Neural-network predictions for real and hypothetical materials (not simulated directly)

an ML model of a dielectric-dependent hybrid + spin-orbit coupling run on KNbO3/BaSn0.25Ge0.75O3 on NaSbO3(001) (remark: this method failed a lab check) finished: hole barrier from the first layer into the second = -0.2 eV
ML-DFT (r2SCAN) run on (1 0 1) Sc2TiMn7P5 surface (Pm) finished: work function = 3.7 eV
ML-RPBE run on (1 0 -1) ordered AgTe0.25Se0.75 surface (Cm) finished: adsorption energy of OH by RPBE = 1.0 eV
ML-DFT (r2SCAN) run on Sr2PtSi2 (C2/m) finished: bulk modulus = 58 GPa
ML-r²SCAN with HSE06 band edges run on PtSn on α-Ga2O3(0001) (remark: this method failed a lab check) finished: electron barrier = 1.5 eV
ML-DFT (r2SCAN) run on Ca3PbH2 (Cmcm) (remark: without LO-TO splitting) finished: highest zone-center phonon frequency = 1131 cm-1
ML-r²SCAN and r²SCAN+rVV10 run on LiBe2AlS4 (Pna21) finished: electronic permittivity = 4.5
ML-r²SCAN+rVV10 run on MgO (100) [Fm-3m]/HgCdTe2 (112) [P-4m2] [zincblende (110)] interface (remark: this method failed a lab check) finished: work of separation = 0.3 J/m²
ML-DFT (r2SCAN) run on Cs3CuO3 (Pna21) finished: static dielectric constant = 9
ML-DFT (r2SCAN) run on (3 2 1) bcc zinc surface finished: work function = 4.2 eV
ML-DFT (r2SCAN) run on BaRuTeO6 (P312), at 300 K finished: isotopically pure lattice thermal conductivity = 5 W/(m K)
an ML model of a dielectric-dependent hybrid + spin-orbit coupling run on interface of Ba0.5Sr0.5HfO3 with La0.5Bi0.5LuO3, coherently strained to (001)-oriented LaGa0.25In0.75O3 (remark: this method failed a lab check) finished: electron barrier from the first layer into the second = -0.7 eV
ML-DFT (r2SCAN) run on PtAl2/CdS (10-10) stack finished: interface energy = 0.5 J/m²
ML-r²SCAN with HSE06 band edges run on GdSi2/O-terminated diamond (111) stack (remark: this method failed a lab check; 4f levels left out) finished: electron barrier = 3.1 eV
ML-DFT (r2SCAN) run on amorphous NbB alloy (atomic ratio Nb:B = 80:20) (remark: a learned potential made the glass; the modulus is about 15% above a fully relaxed glass's) finished: Young's modulus = 143 GPa
ML-r²SCAN+rVV10 run on CaLi2·6H2O (P321) (remark: without LO-TO splitting) finished: highest zone-center phonon frequency = 3643 cm-1